Estimates for ideal, clean interfaces

## V5Si3 (101)/Zn (10-10) stack
ML-r2SCAN+rVV10 results
work of separation: 2.9 J/m²

## Ru2Si (001)/TiGa3 (001) stack
ML-r2SCAN+rVV10 results
work of separation: 3.84 J/m²

## TbAs (100)/SrAs (10-10) stack
ML-r2SCAN+rVV10 results
remark: this method failed a lab check: work of separation
work of separation: 0.94 J/m²

## Pm-3m PrMg(111) on Cmc21 Mg2PN3(100)
ML-r2SCAN+rVV10 results
remark: this method failed a lab check: work of separation
work of separation: 1.57 J/m²

## La2O2S (0001)/Hf2N2S (01-11) stack
ML-r2SCAN+rVV10 results
work of separation: 1.27 J/m²

## LaSn3 (110)/YB4 (001) stack
ML-r2SCAN+rVV10 results
work of separation: 2.52 J/m²

## Ag (110)/tetragonal PbTiO3 (210) stack
ML-r2SCAN+rVV10 results
remark: this method failed a lab check: work of separation
work of separation: 0.98 J/m²

## YMg (110)/Nb4O5 (100) stack
ML-r2SCAN+rVV10 results
work of separation: 2.88 J/m²

## ScTe (10-10)/Ba2NF (01-12) stack
ML-r2SCAN+rVV10 results
remark: this method failed a lab check: work of separation
work of separation: 0.41 J/m²

## Al (111)/OsO2 (101)
ML-r2SCAN+rVV10 results
remark: this method has passed no lab check, and failed one on pairs that react
work of separation: 3.26 J/m²

## Ti3Ge (101)/Ba3MgNb2O9 (0001) stack
ML-r2SCAN+rVV10 results
remark: this method failed a lab check: work of separation
work of separation: 2.07 J/m²

## Pd3S (110)/Ge (110) stack
ML-r2SCAN+rVV10 results
remark: this method failed a lab check: work of separation
work of separation: 2.85 J/m²

## NbTe2 (10-1)/La2O2Se (0001) stack
ML-r2SCAN+rVV10 results
remark: this method failed a lab check: work of separation
work of separation: 0.35 J/m²

## Fd-3m LuIr2(111) on P63/mmc Mo2GaC(0001)
ML-r2SCAN+rVV10 results
work of separation: 5.52 J/m²

## TaN (10-11) [P-6m2]/Al5C3N (0001) stack
ML-r2SCAN+rVV10 results
remark: this method failed a lab check: work of separation
work of separation: 1.94 J/m²

## LaZn5 (0001)/Au (100) stack
ML-r2SCAN+rVV10 results
work of separation: 2.98 J/m²